Estimates for ideal, clean interfaces

Crystal  Theory  Remark  Work of separation [J m⁻²]
Zr₂Se(100) on a Pt₂Si(101) substrate  ML-estimated r2SCAN+rVV10  -  2.22
Co(0001) on Ga₂O₃(0001) (corundum structure)  ML-estimated r2SCAN+rVV10  this method failed a lab check: a work of adhesion's change between two substrates  1.31
Fm-3m CoSi2(111) on Pm-3m LiTl(111)  ML-estimated r2SCAN+rVV10  -  1.67
Ta₄AlC₃(0001) on a ScPt(110) substrate  ML-estimated r2SCAN+rVV10  -  3.68
Ti₃O(101̄0) on a VRh₃(110) substrate  ML-estimated r2SCAN+rVV10  -  5.15
TaIr₃(111) on a WS₂(0001) substrate  ML-estimated r2SCAN+rVV10  this method failed a lab check: work of separation  1.3
Fm-3m La(111) on P4/mmm TaRu(101)  ML-estimated r2SCAN+rVV10  -  3
CoSi₂(111) on a V₂AlC(0001) substrate  ML-estimated r2SCAN+rVV10  -  4.51
Sb₂Te₃(0001) on a CaMg₂N₂(0001) substrate  ML-estimated r2SCAN+rVV10  -  0.5
CoSi₂(111) on a Tb(101̄1) substrate  ML-estimated r2SCAN+rVV10  -  3.63
CuMnAs(001) on a Ba₃V₂O₈(011̄2) substrate  ML-estimated r2SCAN+rVV10  this method failed a lab check: work of separation  0.84
NbGa₃(001) on a V₂C(110) substrate  ML-estimated r2SCAN+rVV10  -  4.03
trigonal SiO₂(101̄0) on a GaPO₄(0001) substrate  ML-estimated r2SCAN+rVV10  -  2.38
ZrGe(001) on a NiB(110) substrate  ML-estimated r2SCAN+rVV10  -  3.4
hexagonal Co(101̄0) on a trigonal SiO₂(101̄1) substrate  ML-estimated r2SCAN+rVV10  this method failed a lab check: work of separation  2.15
Na₂O(111) on a RbLuO₂(101̄4) substrate  ML-estimated r2SCAN+rVV10  -  0.6
Ba₃SnO(110) on a Sb₂Te₃(0001) substrate  ML-estimated r2SCAN+rVV10  this method failed a lab check: work of separation  0.82
Ca₃SiO(110) on a BaTiSi₃O₉(0001) substrate  ML-estimated r2SCAN+rVV10  -  1.65
TiB₂(0001) on an YPt₃(111) substrate  ML-estimated r2SCAN+rVV10  -  5.59
Cu₃Au(111) on a NdB₆(111) substrate  ML-estimated r2SCAN+rVV10  -  1.93
R-3m Sr2NI(11-20) on P63mc CdS(10-10)  ML-estimated r2SCAN+rVV10  -  0.81
TiN(001) on VSi-terminated V₃Si(001) (A15 type)  ML-estimated r2SCAN+rVV10  this method has passed no lab check, and failed one on pairs that react  2.56
Ta(110) on a K₂MgH₄(001) substrate  ML-estimated r2SCAN+rVV10  this method failed a lab check: work of separation  0.68
I4/mcm W5Si3(110) on Pnnm CaBr2(110)  ML-estimated r2SCAN+rVV10  this method failed a lab check: work of separation  0.61
TeO₂(110) on a Sr₂GeSe₄(100) substrate  ML-estimated r2SCAN+rVV10  -  1.06
Co₂AlSi₂(0001) on an YPt₃(111) substrate  ML-estimated r2SCAN+rVV10  -  3.22
AgAlTe₂(110) on a SnS(100) substrate  ML-estimated r2SCAN+rVV10  -  0.24
Fm-3m Al(110) on Cmc21 BaZnF4(010)  ML-estimated r2SCAN+rVV10  this method failed a lab check: work of separation  0.38
P-3m1 TiSe2(0001) on I4/mmm Gd2BiO2(101)  ML-estimated r2SCAN+rVV10  -  0.91
Cmcm TiSi2(010) on P-3m1 La2O2S(01-11)  ML-estimated r2SCAN+rVV10  this method failed a lab check: work of separation  1.23
YSe(100) on a TiCoSb(110) substrate  ML-estimated r2SCAN+rVV10  this method failed a lab check: work of separation  1.82
RuAl(110) on In₂O₃(0001) (corundum structure)  ML-estimated r2SCAN+rVV10  this method failed a lab check: a work of adhesion's change between two substrates  1.69